Learned estimates of DFT results for real and hypothetical materials (not simulated directly):

an ML model of a dielectric-dependent hybrid + SOC gives BaTiO3/K0.5Ag0.5TaO3 on K0.5Ag0.5TaO3(001) (remark: this method failed a lab check) a VBO (BaTiO3 − K0.5Ag0.5TaO3) of 0.13 eV.
ML-r²SCAN+rVV10 with HSE06 band edges predicts that P63/mmc Ti(10-11) on P-3m1 SrMg2As2(0001), fit 2 (remark: this method failed a lab check) has an n-type barrier height of 0.34 eV.
ML-r2SCAN gives terbium/4H-SiC(0001) an interface energy E_int of 0.70 J/m².
ML-r²SCAN+rVV10 gives Ba2Cd2As2O in P6_3/mmc an electron effective mass of 0.119 m_0.
ML-r2SCAN gives CsYW2O8 in C2/c a bulk modulus of 97 GPa.
ML-r²SCAN on a learned potential's paths gives arsenic vacancy (V_As) diffusion in Ti4GeC2As in P-6m2 (path: the easiest) an activation energy for migration of 1.68 eV.
ML-HSE06 predicts that InSiSe3 in P-31m has an estimated bandgap of 1.62 eV.
ML-r2SCAN predicts that largely disordered CaAu on a-SiO2 (remark: a learned potential made the glass; this method failed a lab check) has an eWF of 3.04 eV.
ML-HSE06 with spin-orbit coupling where it matters, over all directions gives Ga8Bi5PbClO20 in P2_1/m an electron effective mass of 0.78 m_0.
ML-r²SCAN+rVV10 gives cubic yttrium hexaboride (110) on cubic MgPd(110) (remark: this method failed a lab check) an interfacial work of separation of 2.56 J/m².
ML-r2SCAN predicts that the neutral hydrogen vacancy (V_H) in Li2H (lithium hydride) in R-3m (hydrogen-rich environment) has a ΔEf of 1.58 eV.
ML-r²SCAN with hybrid band edges predicts that amorphous Hf0.6Dy0.4O1.8 on GaN (remark: a learned potential made the glass; this method failed a lab check; 4f levels left out) has a CBO (Hf0.6Dy0.4O1.8 − GaN) of 1.74 eV.
ML-r²SCAN+rVV10 gives RbSr2I5 (rubidium strontium iodide) in C2/m a formation enthalpy of -1.89 eV atom⁻¹.
ML-r2SCAN predicts that the (111) surface of ZnFe4CuNi2 in Pmmm has a work function of 4.47 eV.
ML-r²SCAN+rVV10 gives C3H4F3NO in P2_1/c a shear modulus G of 7.2 GPa.
ML-r2SCAN predicts that BaGe6 (barium germanide) in Cmcm has a room-temperature resistivity of 40.9 uOhm cm.